Machine-learning estimates, not calculations

At the ML-estimated r²SCAN+rVV10 level, Cr(110) on top of Zr-terminated CaZrO3(010) (remark: this method failed a lab check: a work of adhesion's change between two substrates) shows a reversible work per unit area to separate the interface into two free surfaces of 1.9 J m-2. According to ML-estimated r²SCAN+rVV10, tetragonal ZrAl3(001)/cubic ZrC(100) has a work per unit area to separate the interface into two free surfaces of 2.1 J m-2.